A fitted model's guesses (not first-principles results).

Calculations on trigonal Ge₃TeS₂ (P-3m1, #164) with ML-r²SCAN yield a total (electronic + ionic) dielectric constant of 105.

With ML-r2SCAN+U and HSE06, we obtain for rhombohedral W₄B₆O₁₅ (R3, #146) a total (electronic + ionic) dielectric constant of 5.86.